Values estimated by a neural network for real and hypothetical materials (not calculations):

ML-r²SCAN+rVV10 gives a pair of Ag_Te and Te_Ag antisite defects in AgV2Te4 (Fd-3m, cubic) (charge: 0) an antisite pair formation energy (nearby sites) of 1.98 eV.
ML-r²SCAN predicts that Mg2SnAl (P6_3/mmc, hexagonal) has a G of 19.7 GPa.